Q: What does ML-r2SCAN+rVV10 give for Ca(001) on TaN-ended Ta2N(11−21) (ε-Fe2N structure) (remark: this method failed a lab check)?
A: The work of separation is 1.85 J/m².

Q: What does ML-r2SCAN+rVV10 give for Cu(111) on LaInO3(100) (orthorhombic perovskite structure) (remark: this method failed a lab check)?
A: The work of separation is 1.37 J/m².

Q: What does ML-r2SCAN+rVV10 give for Pb (001) in contact with Zr-ended CaZrO3 (010) (remark: this method failed a lab check)?
A: The work of separation is 0.53 J/m².

Task: estimate the ML-r2SCAN+rVV10 result for Zn (0001) in contact with Sr-ended SrHfO3 (101) (remark: this method failed a lab check).
Answer: work of separation 0.90 J/m²

Q: What does ML-r2SCAN+rVV10 give for CuPd (110) in contact with Sn-ended Ti2SnC (0001) (remark: this method failed a lab check)?
A: The work of separation is 2.95 J/m².

Task: estimate the ML-r2SCAN+rVV10 result for Cr (110) in contact with ReO3 (110) (remark: this method failed a lab check).
Answer: work of separation 3.03 J/m²

Task: estimate the ML-r2SCAN+rVV10 result for W(110) on LaScO3(010) (orthorhombic perovskite structure) (remark: this method failed a lab check).
Answer: work of separation 1.84 J/m²

Q: What does ML-r2SCAN+rVV10 give for Zn (0001) in contact with LaOCl (001) (remark: this method failed a lab check)?
A: The work of separation is 0.31 J/m².

Q: What does ML-r2SCAN+rVV10 give for Zn (0001) in contact with W-ended WC (0001) (remark: this method failed a lab check)?
A: The work of separation is 3.11 J/m².

Task: estimate the ML-r2SCAN+rVV10 result for Ag (001) in contact with TaC (001) (remark: this method failed a lab check).
Answer: work of separation 1.67 J/m²

Task: estimate the ML-r2SCAN+rVV10 result for K(110) on AlF3(11−20) (rhombohedral trifluoride structure) (remark: this method failed a lab check).
Answer: work of separation 0.52 J/m²

Q: What does ML-r2SCAN+rVV10 give for Nb (110) in contact with ReB2 (10−10) (remark: this method failed a lab check)?
A: The work of separation is 5.48 J/m².

Q: What does ML-r2SCAN+rVV10 give for Co (0001) in contact with CoSi2 (111) (remark: this method failed a lab check)?
A: The work of separation is 3.94 J/m².

Task: estimate the ML-r2SCAN+rVV10 result for TiAl (101) in contact with TaN-ended Ta2N (−12−11) (remark: this method failed a lab check).
Answer: work of separation 3.80 J/m²

Q: What does ML-r2SCAN+rVV10 give for Bi (0001) in contact with IrO2 (110) (remark: this method failed a lab check)?
A: The work of separation is 1.58 J/m².

Q: What does ML-r2SCAN+rVV10 give for Re(0001) on LaGaO3(100) (orthorhombic perovskite structure) (remark: this method failed a lab check)?
A: The work of separation is 1.84 J/m².

Q: What does ML-r2SCAN+rVV10 give for Ni(111) on Ti-ended Ti2AlC(0001) (211 MAX structure) (remark: this method failed a lab check)?
A: The work of separation is 5.44 J/m².

Q: What does ML-r2SCAN+rVV10 give for Pd (001) in contact with PtSi (111) (remark: this method failed a lab check)?
A: The work of separation is 3.77 J/m².

Q: What does ML-r2SCAN+rVV10 give for Zn (0001) in contact with Ta2O5 (110) (remark: this method failed a lab check)?
A: The work of separation is 0.70 J/m².

Task: estimate the ML-r2SCAN+rVV10 result for K (110) in contact with PbWO4 (001) (remark: this method failed a lab check).
Answer: work of separation 0.66 J/m²

Task: estimate the ML-r2SCAN+rVV10 result for Os (0001) in contact with B-ended ScB2 (11−21) (remark: this method failed a lab check).
Answer: work of separation 5.00 J/m²

Task: estimate the ML-r2SCAN+rVV10 result for Mo (110) in contact with ZnO (11−20) (remark: this method failed a lab check).
Answer: work of separation 2.34 J/m²

Task: estimate the ML-r2SCAN+rVV10 result for AgMg (110) in contact with N-ended tungsten carbide-structured TaN (0001) (remark: this method failed a lab check).
Answer: work of separation 3.12 J/m²

Q: What does ML-r2SCAN+rVV10 give for CuAu(101) on RuB2(110) (ruthenium diboride structure) (remark: this method failed a lab check)?
A: The work of separation is 2.91 J/m².